# A fitted model's guesses for possibly hypothetical materials (not simulated directly)

[ML-r2SCAN] MgYCrS4 [Imma, #74]: maximum spin moment within an atomic sphere = 2.80 μ_B
[ML-r2SCAN] Mo2CrAl [P4/mmm, #123]: maximum spin moment within an atomic sphere = 1.48 μ_B
[ML-r2SCAN] TiCo2InC2 [P6_3/mmc, #194]: maximum spin moment within an atomic sphere = 0.84 μ_B
[ML-r2SCAN] La2MnGa3Ir2Pt2 [P-4m2, #115]: maximum spin moment within an atomic sphere = 3.87 μ_B
[ML-r2SCAN+U] SrBiNiSe5 [P2_1/c, #14]: maximum spin moment within an atomic sphere = 1.12 μ_B
[ML-r2SCAN] Zn2CuIr27Ru6 [P4/mmm, #123]: maximum spin moment within an atomic sphere = 0.51 μ_B
[ML-r2SCAN] Zr12Mn3Sn2Au11 [P4/mmm]: maximum spin moment within an atomic sphere = 3.77 μ_B
[ML-r2SCAN] EuPdIn4 [F222, #22]: maximum spin moment within an atomic sphere = 6.96 μ_B
[ML-r2SCAN+U] Sc2Cu2O5 [C2/m, #12]: maximum spin moment within an atomic sphere = 0.62 μ_B
[ML-r2SCAN] EuIr3Ge7 [R-3c, #167]: maximum spin moment within an atomic sphere = 6.78 μ_B
[ML-r2SCAN] ScMo5 [P6_3/mmc, #194]: maximum spin moment within an atomic sphere = 0.31 μ_B
[ML-r2SCAN+U] La2MgMnO6 [R-3]: maximum spin moment within an atomic sphere = 2.59 μ_B
[ML-r2SCAN] SrCu3Ag2 [P6/mmm, #191]: maximum spin moment within an atomic sphere = 0.23 μ_B
[ML-r2SCAN] LiCoTeS [R-3m, #166]: maximum spin moment within an atomic sphere = 1.04 μ_B
[ML-r2SCAN] Sr8Ca24Ti3Cr [Cm, #8]: maximum spin moment within an atomic sphere = 3.19 μ_B
[ML-r2SCAN] Mn2Pt3 [I4/mmm]: maximum spin moment within an atomic sphere = 4.02 μ_B
[ML-r2SCAN+U] MnAsTe2 [P-1, #2]: maximum spin moment within an atomic sphere = 3.93 μ_B
[ML-r2SCAN] Zr3Mn [Immm, #71]: maximum spin moment within an atomic sphere = 3.50 μ_B
[ML-r2SCAN] BaCuAs2O7 [P-1, #2]: maximum spin moment within an atomic sphere = 0.70 μ_B
[ML-r2SCAN] MgMn6Al6 [P6/mmm, #191]: maximum spin moment within an atomic sphere = 3.24 μ_B
[ML-r2SCAN] ordered Al0.5Ga0.5VNiSb [P4mm, #99]: maximum spin moment within an atomic sphere = 1.59 μ_B
[ML-r2SCAN+U] V2Ta3O10 [P2_1/m, #11]: maximum spin moment within an atomic sphere = 1.91 μ_B
[ML-r2SCAN] Ti2Cu2Ca [P4/mbm, #127]: maximum spin moment within an atomic sphere = 0.61 μ_B
[ML-r2SCAN] Zr12Re3BC3N5 [P-3m1, #164]: maximum spin moment within an atomic sphere = 0.21 μ_B